Calculated results with some random noise added

| Crystal | System | Functional | Result |
|---|---|---|---|
| beta-trisilicon tetranitride | boron on the silicon site next to an interstitial hydrogen atom | approximate hybrid DFT (HSE06) | binding energy (positive if they attract) (between neutral defects) 4.67 eV |
| 2H-aluminium nitride | sulfur on the nitrogen site next to silicon on the aluminum site | approximate hybrid DFT (HSE06) | binding energy (positive if they attract) (S_N(0) + Si_Al(+1) → S_N–Si_Al(+1)) 0.59 eV |